ML-HSE06 + spin-orbit coupling predicts that Al0.125Ga0.875As/Si0.625Ge0.375 on GaAs(001) (remark: this method failed a lab check) has an electron barrier from the first layer into the second of -0.39 eV.
ML-HSE06 + spin-orbit coupling predicts that the Ge0.25Si0.75/Si0.84375Ge0.125Sn0.03125 heterojunction (substrate: Ge(001)) (remark: this method failed a lab check) has an electron barrier from the first layer into the second of -0.03 eV.
ML-HSE06 + spin-orbit coupling gives the InAs/In0.375Al0.625As0.8125Sb0.1875 heterojunction (substrate: GaSb(001)) (remark: this method failed a lab check) an electron barrier from the first layer into the second of 0.78 eV.
ML-HSE06 + spin-orbit coupling gives the In0.4375Ga0.5625As0.9375Sb0.0625/In0.75Ga0.25P0.625Sb0.375 heterojunction (substrate: InP(001)) (remark: this method failed a lab check) an electron barrier from the first layer into the second of 0.35 eV.
ML-HSE06 + spin-orbit coupling gives GaSb/InAs0.5P0.5 on AlAs0.25Sb0.75(001) (remark: this method failed a lab check) an electron barrier from the first layer into the second of -0.71 eV.
ML-HSE06 + spin-orbit coupling predicts that the Ga0.6875In0.3125As/Al0.5625In0.4375As heterojunction (substrate: InP(001)) (remark: this method failed a lab check) has an electron barrier from the first layer into the second of 0.57 eV.
ML-HSE06 + spin-orbit coupling gives the Ga0.0625In0.9375As/Mg0.625Cd0.375Se heterojunction (substrate: InAs(001)) (remark: this method failed a lab check) an electron barrier from the first layer into the second of 0.92 eV.
ML-HSE06 + spin-orbit coupling predicts that the In0.1875Al0.25Ga0.5625As/Ga0.5625Al0.4375As heterojunction (substrate: In0.625Al0.375As(001)) (remark: this method failed a lab check) has an electron barrier from the first layer into the second of 0.28 eV.